# Surrogate-model predictions for known or invented materials (not calculations)

Q: What does ML-r2SCAN+rVV10 with HSE06 band edges give for CuZn(110) on CuAlO2(01−12) (delafossite structure)?
A: The electron injection barrier is 1.74 eV.

Q: What does ML-r2SCAN+rVV10 with HSE06 band edges give for a Ni (111) coating on lithiophosphate-type Li3PO4 (110)?
A: The electron injection barrier is 4.69 eV.

Q: What does ML-r2SCAN+rVV10 with HSE06 band edges give for K(110) on TiO2-ended SrTiO3(001) (cubic perovskite structure)?
A: The electron injection barrier is -0.17 eV.

Q: What does ML-r2SCAN+rVV10 with HSE06 band edges give for Sc(0001) on YF3(010) (β-YF3 structure)?
A: The electron injection barrier is 2.69 eV.

Q: What does ML-r2SCAN+rVV10 with HSE06 band edges give for a Pt (111) coating on monazite-type LaPO4 (010)?
A: The electron injection barrier is 4.60 eV.

Q: What does ML-r2SCAN+rVV10 with HSE06 band edges give for a Nb (110) coating on rutile-type SnO2 (110)?
A: The electron injection barrier is -0.49 eV.

Task: estimate the ML-r2SCAN+rVV10 with HSE06 band edges result for a Ta (110) coating on spinel-type MgAl2O4 (001).
Answer: electron injection barrier 2.70 eV

Q: What does ML-r2SCAN+rVV10 with HSE06 band edges give for a TiN (001) coating on orthorhombic perovskite-type CaZrO3 (001)?
A: The electron injection barrier is 1.17 eV.

Q: What does ML-r2SCAN+rVV10 with HSE06 band edges give for a Ni (111) coating on calcite-type CaCO3 (10−14)?
A: The electron injection barrier is 3.71 eV.

Q: What does ML-r2SCAN+rVV10 with HSE06 band edges give for a Ru (0001) coating on rhombohedral oxyfluoride-type YOF (0001)?
A: The electron injection barrier is 3.09 eV.

Task: estimate the ML-r2SCAN+rVV10 with HSE06 band edges result for a Fe (110) coating on baryte-type BaSO4 (100).
Answer: electron injection barrier 3.02 eV

Task: estimate the ML-r2SCAN+rVV10 with HSE06 band edges result for Pt(111) on CuAlO2(01−12) (delafossite structure).
Answer: electron injection barrier 2.21 eV

Task: estimate the ML-r2SCAN+rVV10 with HSE06 band edges result for an Al3Sc (111) coating on β-NaFeO2-type LiGaO2 (100).
Answer: electron injection barrier 1.04 eV

Task: estimate the ML-r2SCAN+rVV10 with HSE06 band edges result for a Ru (0001) coating on matlockite-type BiOCl (001).
Answer: electron injection barrier -0.06 eV

Task: estimate the ML-r2SCAN+rVV10 with HSE06 band edges result for an Ag (001) coating on β-NaFeO2-type MgSiN2 (100).
Answer: electron injection barrier 3.41 eV

Task: estimate the ML-r2SCAN+rVV10 with HSE06 band edges result for a Pt (001) coating on scheelite-type PbWO4 (101).
Answer: electron injection barrier 2.62 eV